compound & space group & method & mass per unit volume [g/cm³] \\
\hline
TiNbP2 & P-3m1 & ML-DFT (r2SCAN) & 5.3 \\
TlTiI$_3$ & P6$_3$, hexagonal & ML-r²SCAN+rVV10 & 5.7 \\